{"formula": "Ba2AlZnFe2As3O3", "sg": "I2_12_12_1", "case": "In replacing As", "xc": "ML-DFT-HSE06", "remark": "further charges may be stable", "ε(-/0) − E_v [eV]": 0.7}
{"formula": "TlAlS3", "sg": "P21/c", "xc": "ML-DFT-r2SCAN", "predicted band gap [eV]": 2.2}
{"formula": "S0.45Sb0.26As0.21Ge0.08 glass", "xc": "an ML model of a learned potential", "specific mass [g/cc]": 4.0}
{"formula": "Ir(001)/MoSi2(101) interface", "xc": "ML-r²SCAN+rVV10", "remark": "this method failed a lab check", "work of separation [J/m2]": 5.2}
{"formula": "LiMgZnAl", "sg": "F-43m", "xc": "ML-DFT-r2SCAN", "ρ(300 K) [μΩ cm]": 10}
{"formula": "Sr2Ta2Cu4As7P", "sg": "Pnma", "xc": "ML-DFT-r2SCAN", "formation energy [eV per atom]": -0.6}
{"formula": "Y0.43Al0.39Si0.18O1.59 glass", "xc": "an ML model of a learned potential", "specific mass [g/cc]": 3.9}
{"formula": "TbGaSn", "sg": "C2", "xc": "ML-DFT-r2SCAN", "formation energy [eV per atom]": -0.7}
{"formula": "Ba3PaTa5O18", "sg": "P321", "xc": "ML-DFT-r2SCAN", "formation energy [eV per atom]": -3.4}
{"formula": "Mg3Ir2Ge4", "sg": "P21/c", "xc": "ML-DFT-r2SCAN", "plasma frequency [eV]": 2.9}
{"formula": "Li3ZnBi2", "sg": "I-42d", "xc": "ML-r²SCAN+rVV10", "bulk modulus K [GPa]": 34}
{"formula": "K2PdBr8", "sg": "C2/m", "xc": "ML-r²SCAN+rVV10", "predicted band gap [eV]": 0.9}
{"formula": "a-Hf0.9La0.1O1.95/Ge gate stack", "xc": "ML-r²SCAN with hybrid band edges", "remark": "a learned potential made the glass; this method failed a lab check", "conduction-band offset ΔE_c (barrier for electrons) [eV]": 2.7}
{"formula": "ZrInAl2", "sg": "I-4m2", "case": "(100) surface", "xc": "ML-DFT-r2SCAN", "electron work function [eV]": 4.1}
{"formula": "double-layer AgTe", "xc": "ML-r²SCAN+rVV10", "remark": "this method failed a lab check", "work of separation [J/m2]": 0.37}
{"formula": "Ru alloyed with Br (T = 450 K)", "xc": "ML-DFT-r2SCAN", "segregation free energy at grain boundaries (ΔF_seg) [eV]": -1.6}
{"formula": "YYbO3", "sg": "Ibca", "xc": "ML-DFT-r2SCAN", "hole effective mass [m₀]": 6}
{"formula": "TlHgAlF6", "sg": "Imma", "xc": "ML-DFT-r2SCAN", "remark": "without LO-TO splitting", "highest Γ-point phonon frequency [cm^-1]": 617}
{"formula": "fcc Cu(111) on top of hexagonal Li3P(10-10)", "xc": "ML-r²SCAN+rVV10 with HSE06 band edges", "remark": "this method failed a lab check", "n-type Schottky barrier height [eV]": 0.0}
{"formula": "LiBiO2(OH)2", "sg": "Pm", "xc": "ML-DFT-HSE06", "predicted band gap [eV]": 2.5}
{"formula": "InB3Se3O", "sg": "Imm2", "case": "T/K = 300", "xc": "ML-r²SCAN+rVV10", "isotopically pure lattice thermal conductivity [W/(m K)]": 9}
{"formula": "CoAu on amorphous ZrO2", "xc": "ML-DFT-r2SCAN", "remark": "a learned potential made the glass", "unrelaxed W_ad [J/m2]": 0.8}
{"formula": "BaPuNbO6", "sg": "P-31c", "xc": "ML-DFT-HSE06", "predicted band gap [eV]": 3.0}
{"formula": "Ti21In2C6N4", "sg": "P-1", "xc": "ML-r²SCAN, quasi-harmonic to first order", "average linear CTE at 300 K (r2SCAN) [×10⁻⁶ K⁻¹]": 6}